Pm-3m SrTiO3(100) on P-4m2 AlInAs2(001) [zincblende (100)] by ML-r2SCAN+rVV10 => interfacial dipole -0.21 eV
P213 RuSi(100) on F-43m NbFeSb(110), fit 2 by ML-r2SCAN+rVV10 => interfacial dipole 0.68 eV
cubic lead titanate (100)/indium monoselenide (0001) (P63/mmc) interface by ML-r2SCAN+rVV10 => interfacial dipole 0.21 eV
rhombohedral TiNb3O6(11-20)/cubic rubidium oxide (111) interface by ML-r2SCAN+rVV10 => interfacial dipole 2.96 eV
rhombohedral nickel(II) sulfide (10-11)/rhombohedral alumina(0001) interface by ML-r2SCAN+rVV10 => interfacial dipole 0.09 eV
cubic silicon(111)/trigonal SrMg2N2(0001) interface by ML-r2SCAN+rVV10 => interfacial dipole 2.05 eV
tetragonal BaHfN2(001)/orthorhombic RuGa2(111) interface, coincidence cell 3 by ML-r2SCAN+rVV10 => interfacial dipole -2.93 eV
titanium dioxide (101) (I41/amd)/monoclinic strontium pyroborate (001) interface by ML-r2SCAN+rVV10 => interfacial dipole 2.22 eV
P-3m1 HfSe2(0001) on R3m BaTiO3(11-20) by ML-r2SCAN+rVV10 => interfacial dipole 0.02 eV
skutterudite iridium triarsenide (110)/rhombohedral KNdS2(10-14) interface by ML-r2SCAN+rVV10 => interfacial dipole 1.21 eV
Cmcm SnSe(010) on Fd-3m MgSc2S4(110) by ML-r2SCAN+rVV10 => interfacial dipole -0.33 eV
cubic LaMg(100)/tetragonal thallium indium diselenide (110) interface by ML-r2SCAN+rVV10 => interfacial dipole -1.05 eV
rhombohedral zinc metagermanate (0001)/chalcopyrite copper aluminum ditelluride (110) interface by ML-r2SCAN+rVV10 => interfacial dipole -0.75 eV
face-centered cubic rhodium(100)/rhombohedral RbErS2(0001) interface by ML-r2SCAN+rVV10 => interfacial dipole 3.38 eV
MoSi2-type OsAl2(001)/monoclinic barium bismuthate (001) interface by ML-r2SCAN+rVV10 => interfacial dipole 0.29 eV
cubic argon(100)/tetragonal AlInP2(100) [zincblende (110)] interface by ML-r2SCAN+rVV10 => interfacial dipole -0.29 eV
cubic magnesium aluminate (100)/B1 lithium hydride (100) interface by ML-r2SCAN+rVV10 => interfacial dipole 1.57 eV
B3 aluminum antimonide (110)/monoclinic indium germanate (110) interface by ML-r2SCAN+rVV10 => interfacial dipole -0.14 eV
hexagonal niobium nitride (10-10)/trirutile-type magnesium bismuthate (110) interface by ML-r2SCAN+rVV10 => interfacial dipole -1.23 eV
P63/mmc WB2(0001) on P-3m1 MgCl2(0001) by ML-r2SCAN+rVV10 => interfacial dipole 1.07 eV
orthorhombic AlO2H(100)/hexagonal YCuO2(11-20) interface by ML-r2SCAN+rVV10 => interfacial dipole 0.27 eV
rhombohedral antimony telluride (0001)/trigonal tin disulfide (0001) interface by ML-r2SCAN+rVV10 => interfacial dipole -0.46 eV
tetragonal copper tungsten sulfide (001)/chalcopyrite magnesium germanium arsenide (001) interface by ML-r2SCAN+rVV10 => interfacial dipole -0.09 eV
silicon carbide (111)A (F-43m)/hexagonal scandium oxysulfide (0001) interface, coincidence cell 2 by ML-r2SCAN+rVV10 => interfacial dipole 1.10 eV
Fm-3m BaTe(100) on Fm-3m HfO2(110), fit 2 by ML-r2SCAN+rVV10 => interfacial dipole 0.38 eV
cubic lanthanum monosulfide (100)/tin selenide (100) (Pnma) interface by ML-r2SCAN+rVV10 => interfacial dipole -1.50 eV
I4/mmm In(110) on I4/mmm Sr4As2O(001) by ML-r2SCAN+rVV10 => interfacial dipole 1.52 eV
F-43m AlP(110) on Ama2 Sr2SnS4(100) by ML-r2SCAN+rVV10 => interfacial dipole 1.70 eV
tetragonal thorium oxysulfide (001)/cubic manganese sulfide (100) interface by ML-r2SCAN+rVV10 => interfacial dipole 0.37 eV
hexagonal niobium nitride (10-11)/orthorhombic red lead (110) interface by ML-r2SCAN+rVV10 => interfacial dipole -0.20 eV
face-centered cubic palladium(100)/cubic scandium oxide (110) interface by ML-r2SCAN+rVV10 => interfacial dipole 1.57 eV
cubic calcium sulfide (100)/tetragonal copper cadmium germanium selenide (001) interface by ML-r2SCAN+rVV10 => interfacial dipole -0.88 eV